compound; symmetry; case; functional; remark; result
Mg4HgS5; R3m; -; ML-DFT-r2SCAN; -; ε∞ 4.62
copper zinc oxide CuZn₉O₁₀; P1̄; (1 0 3̄) surface; ML-DFT-r2SCAN; -; γ_surf 1.00 J/m2
barium chromium osmium oxide BaCrOsO₆; P1; -; ML-DFT-r2SCAN; -; effective mass (holes) 6.1 mₑ
Sr2Zn5In; Cmcm; -; ML-DFT-r2SCAN; -; bulk modulus B0 46.8 GPa
Ir (iridium); Fm3̄m; dilute solid solution of carbon; ML-DFT-r2SCAN; -; heat of solution ΔH_sol from the pure element 2.82 eV
Sn₆Sb₂Se₃Bi; P6₃mc; -; ML-DFT-HSE06; -; predicted band gap 0.00 eV
manganese nickel ruthenium oxide Mn₇NiRu₄O₁₆; P4₂/mmc; -; ML-r2SCAN+U; -; effective mass (holes) 3.4 mₑ
CdInAsS; R3m; neutral vacant sulfur site, S-rich; ML-r2SCAN+rVV10; -; E_form 3.08 eV
Hf-Ru-Pd-Bi compound Hf₂RuPdBi₂; I4̄2d; -; ML-DFT-r2SCAN; -; ε∞ 20.2
Zr(AlH₄)₄; Cmcm; -; ML-r2SCAN+rVV10; -; effective mass of electrons 0.94 mₑ
SrLaMgTaO₆; Pc; hydrogen interstitial, in the growth that favours it most; ML-r2SCAN with HSE06 band edges; further charges may be stable; defect formation enthalpy with the Fermi energy at midgap 1.13 eV
SiO₂ (silicon(IV) oxide); C2; single O ↔ Si site swap, charge: 0; ML-DFT-r2SCAN; -; swap energy ΔE_swap for two nearby atoms 11.76 eV
ordered MgGa₂Si₀.₈₇₅Ge₀.₁₂₅O₆; C2/m; -; ML-DFT-r2SCAN; -; predicted band gap 4.03 eV
glassy Zr₀.₆Li₀.₂₄Al₀.₁₆O₁.₅₆; -; -; ML-r2SCAN+rVV10; a learned potential made the glass; density (d) 4.65 g/cm^3
Ag₂NbSbO₆; Fm3̄m; -; ML-DD-RSH-CAM with spin-orbit coupling; -; predicted band gap 4.22 eV
Sr-Y-Ni-In compound SrYNi₂In₄; Amm2; indium diffusion via vacancies, path: the easiest; ML-r2SCAN on a learned potential's paths; -; migration energy barrier 0.95 eV